Machine-learning estimates, not calculations

Within ML-predicted r²SCAN+rVV10, the VB(101)/Pt(001) interface (remark: this method has passed no lab check, and failed one on pairs that react) is found to have an interface separation energy of 4.87 J/m².
monoclinic Ta$_2$O$_5$(110) deposited on monoclinic HgCdO$_2$(11$\bar{1}$) was studied in ML-predicted r²SCAN+rVV10, where its work of separation per unit area equals 0.98 J/m².
Within ML-predicted r²SCAN+rVV10, cubic LaMg$_2$(100) deposited on hexagonal Ta$_3$AlC$_2$(0001) is found to have a work of separation per unit area of 2.76 J/m².
Within ML-predicted r²SCAN+rVV10, I-42m Cu2CdSnS4(001) on Fd-3m Si(111) is found to have a work of separation per unit area of 1.65 J/m².
P6/mmm YB2(10-10) on Fd-3m Ge(100) was studied in ML-predicted r²SCAN+rVV10 (remark: this method failed a lab check: work of separation), where its work of separation per unit area equals 2.95 J/m².
hexagonal Tb(10$\bar{1}$1) deposited on β-DyH$_2$(111) was studied in ML-predicted r²SCAN+rVV10, where its work of separation per unit area equals 1.61 J/m².
RuAl(110) on Ti2N(111) (anti-rutile structure) was studied in ML-predicted r²SCAN+rVV10 (remark: this method has passed no lab check, and failed one on pairs that react), where its interface separation energy equals 3.66 J/m².
Within ML-predicted r²SCAN+rVV10, tetragonal Nb$_4$N$_5$(001) deposited on orthorhombic V$_3$B$_4$(001) is found to have a work of separation per unit area of 2.96 J/m².
Within ML-predicted r²SCAN+rVV10, Im-3m V(110) on Cmc21 Bi2GeO5(100) (remark: this method failed a lab check: work of separation) is found to have a work of separation per unit area of 4.59 J/m².
Within ML-predicted r²SCAN+rVV10, tetragonal MoSi$_2$(101) deposited on rhombohedral LiNbO$_3$(11$\bar{2}$0) (remark: this method failed a lab check: work of separation) is found to have a work of separation per unit area of 1.56 J/m².
tetragonal ZrAl$_3$(101) deposited on tetragonal Bi$_2$O$_2$Se(103) was studied in ML-predicted r²SCAN+rVV10 (remark: this method failed a lab check: work of separation), where its work of separation per unit area equals 1.84 J/m².
Within ML-predicted r²SCAN+rVV10, body-centered cubic Mo(111) deposited on rhombohedral RbLuS$_2$(10$\bar{1}$4) (remark: this method failed a lab check: work of separation) is found to have a work of separation per unit area of 1.39 J/m².
Within ML-predicted r²SCAN+rVV10, trigonal HfTe$_2$(0001) deposited on rhombohedral RbTmO$_2$(0001) (remark: this method failed a lab check: work of separation) is found to have a work of separation per unit area of 0.36 J/m².
cubic RuAl(110) deposited on tetragonal CrO$_2$(110) was studied in ML-predicted r²SCAN+rVV10, where its work of separation per unit area equals 2.35 J/m².
Within ML-predicted r²SCAN+rVV10, body-centered cubic K(110) deposited on orthorhombic Ca$_2$Si(011) (remark: this method failed a lab check: work of separation) is found to have a work of separation per unit area of 0.47 J/m².
Within ML-predicted r²SCAN+rVV10, C49 ZrSi$_2$(021) deposited on tetragonal Pt$_3$Ge(211) is found to have a work of separation per unit area of 3.52 J/m².
Within ML-predicted r²SCAN+rVV10, P63/mmc LiNbO2(0001) on R-3m BaGeF6(01-12) is found to have a work of separation per unit area of 0.72 J/m².
Within ML-predicted r²SCAN+rVV10, Fm-3m PbS(100) on P4/nmm BaHfN2(001) is found to have a work of separation per unit area of 0.98 J/m².
Within ML-predicted r²SCAN+rVV10, tetragonal AgLaOS(001) deposited on cubic ScPdSb(100) is found to have a work of separation per unit area of 1.63 J/m².
Within ML-predicted r²SCAN+rVV10, hexagonal WC(10$\bar{1}$0) deposited on tetragonal V$_3$B$_2$(110) is found to have a work of separation per unit area of 6.19 J/m².
Within ML-predicted r²SCAN+rVV10, orthorhombic PdGe(101) deposited on tetragonal CdSiAs$_2$(110) (remark: this method failed a lab check: work of separation) is found to have a work of separation per unit area of 1.44 J/m².
Within ML-predicted r²SCAN+rVV10, the polar orthorhombic hafnia-structured ZrO$_2$(210)/Al(001) interface (remark: this method failed a lab check: a work of adhesion's change between two substrates) is found to have an interface separation energy of 1.24 J/m².
body-centered cubic Li(111) deposited on tetragonal PdHg(110) was studied in ML-predicted r²SCAN+rVV10, where its work of separation per unit area equals 2.02 J/m².
P6/mmm MgB2(10-11) on P63/mcm Y5Si3(10-10) was studied in ML-predicted r²SCAN+rVV10, where its work of separation per unit area equals 2.99 J/m².